Output of a DFT surrogate (not first-principles results):

| crystal | theory | interface dipole (ID) [eV] |
|---|---|---|
| P4/nmm LaCuOS(102) on Pnna GeAsSe(001) | ML-r2SCAN+rVV10 | -0.18 |